Estimated by a model fitted to DFT

1. monoclinic HfO2 in P21/c, N atom at an interstitial site beside a F interstitial: ML-estimated HSE06 binding energy (positive if they attract) (F_i(-1) + N_i(-3) → F_i–N_i(-4)) -0.1 eV